Approximate values: calculated results with some random noise added.

Result for the GaN–amorphous Al0.9La0.1O1.5 interface (remark: a learned potential made the glass; this method failed a lab check: barrier for electrons), approximate r²SCAN with hybrid band edges level, electron barrier height: about 2.5 eV.
Turning to HfRh3 on top of AlGaAs2(001) (remark: this method failed its lab check), the approximate r²SCAN with HSE06 band edges n-type Schottky barrier amounts to about 0.95 eV.
The table lists the approximate r²SCAN with HSE06 band edges n-type Schottky barrier for LaSn3 on top of SiGe(110) (remark: this method failed its lab check) as 0.59 eV.
The n-type Schottky barrier that approximate r²SCAN+rVV10 with HSE06 band edges assigns to P63/mmc Cr2AlC(0001) on Pca21 ZrO2(210) (remark: this method failed a lab check: a barrier's change between two metals on one substrate) is 1.7 eV.
Approximate r²SCAN with HSE06 band edges predicts the n-type Schottky barrier for HfN on top of InP(110) (remark: this method failed a lab check: a barrier's change between two contacts on one III–V crystal; this method failed a lab check: a barrier's change between two nitrides or other such compounds on Si or Ge) to be about 0.45 eV.
Q: What is the approximate r²SCAN with HSE06 band edges n-type Schottky barrier for AuGa2 on top of Ge(100) (remark: this method failed its lab check)? A: about 0.58 eV.
For LaZn5 on 6H-SiC(0001) (remark: this method failed its lab check), the n-type Schottky barrier expected from approximate r²SCAN with HSE06 band edges is about 0.99 eV.
We consider CuAu(101) on ZnTiO3(0001) (ilmenite structure), for which the approximate r²SCAN+rVV10 with HSE06 band edges n-type Schottky barrier is 2.0 eV.
Based on approximate r²SCAN+rVV10 with HSE06 band edges, the n-type Schottky barrier for TiAl3(112)/Ga2S3(010) (remark: this method failed a lab check: a barrier's change between two metals on one substrate) is estimated at 1.4 eV.
In this work, the n-type Schottky barrier for Fe(100)/Cu2HgGeS4(001) (remark: this method failed a lab check: a barrier's change between two metals on one substrate) at the approximate r²SCAN+rVV10 with HSE06 band edges level is 0.34 eV.
Here the n-type Schottky barrier for Ta3B4 on top of InAlAs2(001) (remark: this method failed its lab check) is given by approximate r²SCAN with HSE06 band edges as about 0.94 eV.
Entry for RhAs on top of GaAs(110) (remark: this method failed its lab check): approximate r²SCAN with HSE06 band edges n-type Schottky barrier = 0.18 eV.
